CrNbO4 in I41md, neutral O vacancy, O-rich by ML-r²SCAN -> formation energy 5.42 eV
orthorhombic Na<sub>8</sub>Fe<sub>3</sub>Hg<sub>3</sub>S<sub>10</sub> in Ibam, no. 72, neutral S vacancy, under sulfur-rich conditions by ML-r²SCAN -> formation energy 2.09 eV
orthorhombic YPd<sub>2</sub>Si in Pnma, no. 62, neutral Y vacancy, under yttrium-rich conditions by ML-r²SCAN -> formation energy 3.68 eV
cubic Y<sub>3</sub>Sc<sub>2</sub>Al<sub>3</sub>Se<sub>12</sub> in Ia-3d, no. 230, neutral Sc vacancy, under scandium-rich conditions by ML-r²SCAN -> formation energy 7.98 eV
Ag3Sb3Te2 in P4/mmm, neutral Te vacancy, Te-rich by ML-r²SCAN -> formation energy 0.92 eV
Sc3AlN in Pm-3m, neutral Al vacancy, Al-rich by ML-r2SCAN+rVV10 -> formation energy 4.25 eV
rhombohedral NbHfN<sub>2</sub> in R-3m, no. 166, neutral N vacancy, under nitrogen-rich conditions by ML-r²SCAN -> formation energy 2.36 eV
tetragonal Y<sub>5</sub>Al<sub>2</sub>Te in I4/mcm, no. 140, neutral Al vacancy, under aluminum-rich conditions by ML-r²SCAN -> formation energy 2.26 eV
trigonal W<sub>8</sub>Se<sub>11</sub>S<sub>14</sub> in P-3, no. 147, neutral W vacancy, under tungsten-rich conditions by ML-r2SCAN+rVV10 -> formation energy 6.50 eV
orthorhombic CaRhAl in Pbcm, no. 57, neutral Ca vacancy, under calcium-rich conditions by ML-r²SCAN -> formation energy 2.46 eV
orthorhombic Cu<sub>3</sub>AuS<sub>4</sub> in Pmn2<sub>1</sub>, no. 31, neutral Au vacancy, under gold-rich conditions by ML-r²SCAN -> formation energy 1.30 eV
RaFeTeO6 in P312, neutral Te vacancy, Te-rich by ML-r2SCAN+U -> formation energy 7.55 eV
Ba7In2S6F8 in C2/m, neutral F vacancy, F-rich by ML-r²SCAN -> formation energy 5.89 eV
tetragonal Ba<sub>6</sub>Fe<sub>25</sub>S<sub>27</sub> in P-4m2, no. 115, neutral Ba vacancy, under barium-rich conditions by ML-r²SCAN -> formation energy 3.58 eV
triclinic Fe<sub>2</sub>Ni<sub>2</sub>GeO<sub>7</sub> in P1, no. 1, neutral O vacancy, under oxygen-rich conditions by ML-r²SCAN -> formation energy 3.76 eV
cubic Ga<sub>2</sub>Ir<sub>2</sub>O<sub>7</sub> in Fd-3m, no. 227, neutral Ga vacancy, under gallium-rich conditions by ML-r²SCAN -> formation energy 4.69 eV
triclinic CaSi<sub>2</sub>O<sub>5</sub>, neutral O vacancy, under oxygen-rich conditions by ML-r²SCAN -> formation energy 5.74 eV
monoclinic Ti<sub>3</sub>Te<sub>2</sub>S in C2/m, no. 12, neutral S vacancy, under sulfur-rich conditions by ML-r²SCAN -> formation energy 4.48 eV
triclinic Na<sub>6</sub>CuPd<sub>2</sub>O<sub>8</sub> in P-1, no. 2, neutral Na vacancy, under sodium-rich conditions by ML-r²SCAN -> formation energy 2.92 eV
orthorhombic Ta<sub>3</sub>TiAlMo<sub>3</sub>N<sub>5</sub> in Pmm2, no. 25, neutral N vacancy, under nitrogen-rich conditions by ML-r²SCAN -> formation energy 1.73 eV
tetragonal CaNiS<sub>2</sub> in P4/nmm, no. 129, neutral Ni vacancy, under nickel-rich conditions by ML-r²SCAN -> formation energy 0.97 eV
monoclinic Ga<sub>24</sub>Si<sub>5</sub>CO<sub>48</sub> in P2/m, no. 10, neutral C vacancy, under carbon-rich conditions by ML-r²SCAN -> formation energy 6.79 eV
monoclinic ZrPt<sub>5</sub>Al in C2/m, no. 12, neutral Al vacancy, under aluminum-rich conditions by ML-r²SCAN -> formation energy 3.69 eV
Ga7AsN8 in Cmc21, neutral N vacancy, N-rich by ML-r²SCAN -> formation energy 2.26 eV
Na3AuTe2 in R-3c, neutral Te vacancy, Te-rich by ML-r2SCAN+rVV10 -> formation energy 2.72 eV
tetragonal Ca<sub>3</sub>MnTe<sub>4</sub> in P-4m2, no. 115, neutral Ca vacancy, under calcium-rich conditions by ML-r2SCAN+rVV10 -> formation energy 5.43 eV
γII-lithium manganese silicate, neutral Li vacancy, under lithium-rich conditions by ML-r²SCAN -> formation energy 3.92 eV
triclinic Be<sub>4</sub>Al<sub>7</sub>BO<sub>16</sub> in P1, no. 1, neutral Be vacancy, under beryllium-rich conditions by ML-r²SCAN -> formation energy 8.64 eV
tetragonal tricopper silicide (Cu<sub>3</sub>Si) in P4<sub>2</sub>/n, no. 86, neutral Si vacancy, under silicon-rich conditions by ML-r²SCAN -> formation energy 1.32 eV
triclinic ScTi<sub>5</sub>SnCN<sub>4</sub> in P1, no. 1, neutral C vacancy, under carbon-rich conditions by ML-r²SCAN -> formation energy 1.76 eV
monoclinic LaCu<sub>2</sub> in C2/c, no. 15, neutral La vacancy, under lanthanum-rich conditions by ML-r²SCAN -> formation energy 2.33 eV
Sc2CuRe4Pd2Se4O28 in P21/c, neutral O vacancy, O-rich by ML-r²SCAN -> formation energy 2.08 eV